ML-r2SCAN predicts that trigonal Cs3LaNb2O8 (space group P-3m1, #164) has an electron effective mass of 0.91 m_e. ML-HSE06 with spin-orbit coupling where it matters predicts that Zn3P2S8 (space group P-4n2) has an electron effective mass of 1.00 m_e. ML-HSE06 + spin-orbit coupling gives monoclinic Cu2BeSnTe2S2 (space group C2, #5) an electron effective mass of 0.245 m_e. ML-r2SCAN+rVV10 predicts that monoclinic Cs2CuPd2S2Cl9 (space group P21, #4) has an electron effective mass of 6.0 m_e. ML-r2SCAN predicts that rhombohedral Tl2VGaF6 (space group R-3, #148) has an electron effective mass of 1.03 m_e. ML-r2SCAN gives orthorhombic BeAlPO4 (space group Pna21, #33) an electron effective mass of 1.30 m_e. ML-r2SCAN+rVV10 predicts that monoclinic MnSb4Se7 (space group C2/m, #12) has an electron effective mass of 0.204 m_e. ML-r2SCAN+rVV10 predicts that Rb2SrSn2S4 (space group C2/m) has an electron effective mass of 0.44 m_e.